| formula | space group | case | method | remark | result |
|---|---|---|---|---|---|
| V3Fe | Pm-3n | Fe and V on each other's sites, charge: 0 | ML-r²SCAN | - | site-exchange energy for two neighboring atoms 0.8 eV |
| Ge23.4Ta5.2Si3.9O67.5 glass | - | - | ML-r2SCAN with HSE06's shift | a learned potential made the glass; this method failed a lab check | predicted Tauc optical gap 5.2 eV |
| K2Cu2US4 | C2/m | - | ML-r²SCAN | - | electron effective mass 7 m₀ |
| AlMgSe2 | C2/c, #15 | - | ML-r2SCAN+rVV10 | - | electron effective mass 0.4 m₀ |
| La(111)/HfN(110) (rock salt structure) stack | - | - | ML-r2SCAN+rVV10 | this method failed a lab check | work of interfacial separation per unit area 3.3 J/m^2 |
| glassy CuSrAuSi (atomic ratio Cu:Sr:Au:Si = 38:38:15:9) | - | - | ML-r²SCAN | a learned potential made the glass | formation energy relative to the pure elements -0.2 eV per atom |
| NaBrO3 | P213, #198 | - | ML-r²SCAN | - | hole effective mass mp* 11 m₀ |
| Hf22Al9.2Sr5.5O63.3 glass | - | - | ML-r2SCAN+rVV10 | a learned potential made the glass | formation energy relative to the pure elements -3.6 eV per atom |
| Fe(110) on In2O3(11−20) (corundum structure) | - | - | ML-r2SCAN+rVV10 | this method failed a lab check | work of interfacial separation per unit area 2.6 J/m^2 |
| V3Pt/Si(100) interface | - | - | ML-r²SCAN | - | interfacial energy 0.7 J/m^2 |
| Ga2Te5(101)/CuInS2(110) interface | - | - | ML-r2SCAN+rVV10 | this method failed a lab check | interface separation energy 0.6 J/m^2 |
| SrGeTeO6 | P-31c, #163 | - | ML-HSE | - | high-frequency dielectric constant ε∞ 3.1 |
| Al4Nd2Si10C13N10 | Fdd2, #43 | - | ML-r²SCAN | - | electron effective mass 0.9 m₀ |
| interface of InAs0.4375P0.5625 with Hg0.5Zn0.25Cd0.25S0.1875Se0.8125, coherently strained to (001)-oriented InP | - | - | ML-HSE06 + SOC | this method failed a lab check | band offset VBM(InAs0.4375P0.5625) − VBM(Hg0.5Zn0.25Cd0.25S0.1875Se0.8125) 0.3 eV |
| PbAu2MgO4 | C2/c, #15 | - | ML-HSE | - | predicted electronic band gap 0.9 eV |
| TaAl3/Si(100) interface, with P segregation | - | - | ML-r2SCAN with HSE06 band edges | this method failed a lab check | ΦBn 0.3 eV |
| TaSnAlO6 | P321, #150 | calculated at 300 K | ML-r2SCAN+rVV10 | - | isotopically pure lattice thermal conductivity 11 W/mK |
| Cu2PdNb | Pmmn, #59 | (010) surface plane | ML-r²SCAN | - | vacuum work function 4.7 eV |
| Pd8Ga4YCa3 | R-3, #148 | - | ML-r²SCAN | - | enthalpy of formation -0.8 eV per atom |
| RuCa3Si3 | Pnma, #62 | (001) surface plane | ML-r²SCAN | - | specific surface energy 0.7 J/m^2 |
| pyrochlore Sn2Lu2O7 | - | antisite Lu on the Sn sublattice (Lu_Sn), under the most favorable growth conditions for the defect | ML-r2SCAN with HSE06 band edges | further charges may be stable | defect formation enthalpy with the Fermi energy at midgap 1.3 eV |
| TlTi2As3O12 | R-3c, #167 | - | ML-r²SCAN | - | electron effective mass 8 m₀ |
| Zn2PtSr | R-3m, #166 | (01-15) surface plane | ML-r²SCAN | - | specific surface energy 0.9 J/m^2 |
| W3K4Se2S14 | P-4m2, #115 | - | ML-r²SCAN | - | hole effective mass mp* 5 m₀ |
| GeSbTeSe glass (atomic ratio Ge:Sb:Te:Se = 11:30:33:26) | - | - | ML-r2SCAN+rVV10 | a learned potential made the glass | formation energy relative to the pure elements -0.1 eV per atom |
| Rh2RuAl3Ta5Hf | Pm, #6 | - | ML-r²SCAN | - | enthalpy of formation -0.5 eV per atom |
| C6H6BrClKNO3S | P21/c | - | ML-r2SCAN+rVV10 | - | electron effective mass 6 m₀ |
| WNb2Rb2TeO12 | C2/m, #12 | (101) surface plane | ML-r²SCAN | - | VBM depth below vacuum 5.3 eV |
| Sn18.2Al10.2In8O63.6 glass | - | - | ML-r2SCAN with HSE06's shift | a learned potential made the glass; this method failed a lab check | predicted Tauc optical gap 2.7 eV |
| Si16H14Cu2I2N4S2 | P21/c, #14 | - | ML-r2SCAN+rVV10 | - | electron effective mass 1.7 m₀ |
| LiBaNpS5 | C2/c | - | ML-r²SCAN | - | hole effective mass mp* 2.3 m₀ |
| LuSi/ZnO(000-1) interface | - | - | ML-r2SCAN with HSE06 band edges | this method failed a lab check | ΦBn -0.1 eV |